Surrogate-model predictions

| Crystal | Space group | System | Functional | Complex binding energy for Si_Hf^0 + W_Hf^+2 ⇌ (Si_Hf–W_Hf)^+2 (positive = bound) [eV] |
|---|---|---|---|---|
| polar orthorhombic hafnium(IV) oxide | Pca21, orthorhombic | silicon–tungsten complex (Si_Hf–W_Hf) | estimated HSE | 0.74 |